{"compound": "trigonal SrZn4S5", "space_group": "P3m1, No. 156", "system": "(10-11) facet, from the bulk band edges", "method": "ML-r2SCAN", "ionisation energy [eV]": 5.2}
{"compound": "Pt(111)/MoSi2(001) interface", "method": "ML-r2SCAN+rVV10", "remark": "this method failed a lab check", "work of separation [J m⁻²]": 4.8}